Surrogate-model predictions for materials that may not exist (not simulated directly).

ML-r2SCAN meta-GGA run on CaMg2Al (Cmcm), (130) surface finished: electron work function = 3.45 eV
ML-r2SCAN meta-GGA run on Sr2Pd5In4 (Fmmm), (111) surface finished: electron work function = 3.47 eV
ML-r2SCAN+rVV10 run on CsC5 (Cmmm), (201) surface finished: electron work function = 2.34 eV
ML-r2SCAN+D4 run on Nd2C9N9 (P-3m1), (01-12) surface finished: electron work function = 4.01 eV